Rough figures, taken from calculations and perturbed at random

approximate r2SCAN gives vacancy-assisted Si on Al sites (with V_Al) in charge state -2 in Al2O3 (θ-phase) a migration barrier (along [0 1 0]) of 3.85 eV.